Q: What does ML-r2SCAN+U and HSE06 give for orthorhombic Cs$_3$VCl$_6$·4H$_2$O (#71)?
A: The static dielectric constant is 6.15.